Surrogate-model predictions

crystal; theory; remark; interfacial work of separation [J m-2]
Pm-3n Mo3Ga(110) on Pbcn V2C(110); estimated r2SCAN+rVV10; -; 6.4
Zr5Si3(0001)/Ir(111) interface; estimated r2SCAN+rVV10; -; 4.9
P21/c Pd7Se2(10-1) on Pcca BiGaO3(001); estimated r2SCAN+rVV10; this method failed a lab check: work of separation; 1
Fm-3m YH2(110) on Fd-3m LuIr2(100); estimated r2SCAN+rVV10; -; 3.3